{"compound": "orthorhombic As1 Ir1 Se1", "space_group": "Pca2₁", "method": "ML-r2SCAN", "effective mass of electrons [m0]": 0.5}
{"compound": "Mg₄Nb₂O₉(0001) (P3̄c1) on a Ti₂GaC(0001) (P6₃/mmc) substrate", "method": "ML-r2SCAN+rVV10", "remark": "this method failed a lab check", "work of separation W_sep [J m-2]": 2.6}
{"compound": "Pnma TiB(210) on Cmcm FeAl6(001)", "method": "ML-r2SCAN+rVV10", "remark": "this method failed a lab check", "work of separation W_sep [J m-2]": 3.4}
{"compound": "tetragonal Al1 Li1 Te4 Zn2", "space_group": "I4̄", "method": "ML-HSE06", "E_form [eV/atom]": -0.7}
{"compound": "YZn on H-terminated diamond(001)", "method": "ML-r2SCAN", "interfacial energy σ [J m-2]": 1.2}
{"compound": "orthorhombic B3 Ru1 Ta3", "space_group": "Cmcm", "system": "(0 0 1) slab", "method": "ML-r2SCAN", "surface energy σ [J m-2]": 3.4}
{"compound": "BaZrₓHf₁₋ₓO₃ (x = 0.75)/SrₓPb₁₋ₓHfO₃ (x = 0.5) heterostructure grown on Ba₀.₅Sr₀.₅TiO₃(001)", "method": "an ML model of a dielectric-dependent hybrid with spin–orbit coupling", "remark": "this method failed a lab check", "CBO (Sr₀.₅Pb₀.₅HfO₃ relative to BaZr₀.₇₅Hf₀.₂₅O₃) [eV]": -0.2}
{"compound": "titanium carbide (100)/1L-α-In₂Se₃ (tetrahedral indium down)", "method": "ML-r2SCAN+rVV10", "work of separation without relaxation [J m-2]": 0.3}
{"compound": "Bi2OSe4", "space_group": "I4/m", "method": "ML-r2SCAN+rVV10", "bulk modulus B0 [GPa]": 35}
{"compound": "rhombohedral As6 Mg4 Si3 Te1", "space_group": "R3", "system": "temperature: 300", "method": "ML-r2SCAN", "average lattice thermal conductivity κL at room temperature without isotope scattering (Boltzmann transport equation, r2SCAN) [W m⁻¹ K⁻¹]": 11}
{"compound": "Ag", "space_group": "Fm-3m", "system": "dilute Mo solute", "method": "ML-r2SCAN", "E_sol relative to the pure solute element [eV]": 2.6}
{"compound": "CaLa2Fe3Ru3Si6", "space_group": "I-4m2", "system": "(001) surface", "method": "ML-r2SCAN", "workfunction [eV]": 2.0}
{"compound": "cubic Ga2 Mn6 N1 Y1", "space_group": "Fm3̄m", "method": "ML-r2SCAN", "free-carrier plasma frequency [eV]": 2.4}
{"compound": "monoclinic La1 S3 Sn1", "space_group": "P2₁/c", "method": "ML-r2SCAN+D4", "E_form [eV/atom]": -1.4}
{"compound": "orthorhombic Al1 In1 O4 Sn1", "space_group": "Pnma", "system": "neutral oxygen vacancy (V_O), under oxygen-rich conditions", "method": "ML-r2SCAN", "formation enthalpy [eV]": 4.5}
{"compound": "F-43m HoNiSb(110) on I-4 InPS4(100)", "method": "ML-r2SCAN+rVV10", "remark": "this method failed a lab check", "work of separation W_sep [J m-2]": 1.4}